Machine-learning estimates, not calculations

Within ML-predicted r2SCAN, Mn atom at an interstitial site with charge 0 in 3C-SiC is found to have a hopping barrier for long-range diffusion of 2.38 eV. Within ML-estimated r2SCAN, Sb on interstitial sites [+1] in Al2O3 [C2/m] (θ-phase) is found to have a migration barrier of 0.47 eV. Within ML-estimated r2SCAN, Pd(N) diffusing via V(N) in TiN (rock-salt) is found to have a migration energy of 3.47 eV. The interstitial P atom [0] in SiO2 [P3221] (α-quartz) was studied in ML-estimated HSE06, where its activation energy for migration equals 1 eV. Within ML-r2SCAN, Ar in interstitial configuration in charge state 0 in YOF (rhombohedral) is found to have an activation energy for migration of 1.46 eV. Re in interstitial configuration in charge state +3 in LiTaO3 (rhombohedral) was studied in ML-estimated r2SCAN, where its activation energy for migration equals 2.2 eV. F migration by the interstitial mechanism in NiSi2 [Fm-3m] (fluorite-type) was studied in ML-predicted r2SCAN, where its migration enthalpy equals 0.74 eV. Within estimated r2SCAN, Au(i) [-1] in silicon is found to have a kinetic barrier to long-range diffusion of 0.54 eV. Within ML-predicted HSE06, P_Ga + V_Ga complex [-1] in Ga2O3 (β-phase) is found to have a diffusion barrier of 3.72 eV. Within surrogate r2SCAN, W(i)(+6) in orthorhombic YF3 is found to have a migration barrier of 2.83 eV. Within estimated r2SCAN, N-site Au with an adjacent N vacancy in TaN (WC-type) is found to have a hopping barrier for long-range diffusion of 5.02 eV. Diffusing Ba interstitials in charge state +2 in rock-salt MgO was studied in ML-predicted r2SCAN, where its migration barrier equals 2.43 eV. Within estimated r2SCAN, Mn in interstitial configuration in charge state +1 in rutile SnO2 is found to have a rate-limiting migration barrier of 0.42 eV. Vacancy-assisted Ca on B sites (with V_B) [+2] in zinc-blende BAs was studied in estimated r2SCAN, where its migration barrier equals 3.64 eV. The +1 state of diffusing Mo interstitials in InP (zinc-blende) was studied in surrogate HSE06, where its migration barrier equals 1.08 eV. Within ML-r2SCAN, interstitial Ge diffusion in ZrO2 [P42/nmc] (tetragonal, charge +4) is found to have a migration barrier of 2.42 eV. Mobile interstitial Pt carrying total charge +1 in GaSb (zinc-blende) was studied in ML-predicted HSE06, where its migration barrier equals 0.44 eV. Within ML-predicted r2SCAN, I atom at an interstitial site [+3] in monoclinic HfO2 is found to have a long-range migration barrier of 2.22 eV. The +1 state of mobile interstitial B in quartz-type GeO2 was studied in estimated r2SCAN, where its migration enthalpy equals 1.72 eV. Vacancy-assisted Si on Ca sites (with V_Ca) carrying total charge 0 in CaF2 (fluorite-type) was studied in ML-estimated r2SCAN, where its diffusion barrier equals 1.99 eV. The Al interstitial, q = 0 in ZnSe (zinc-blende) was studied in estimated HSE06, where its kinetic barrier to long-range diffusion equals 0.97 eV. Within ML-estimated r2SCAN, Ti on Cd moving with a neighbouring V_Cd in the 0 charge state in CdTe (zinc-blende) is found to have a migration barrier of 1.36 eV. Manganese migration by the interstitial mechanism in InGaAs2 [P-4m2] (ordered zinc-blende, charge +3) was studied in ML-r2SCAN, where its migration barrier equals 0.84 eV. Si(Ga) diffusing via V(Ga) in charge state -2 in GaP [F-43m] (zinc-blende) was studied in ML-estimated r2SCAN, where its migration barrier equals 2.5 eV.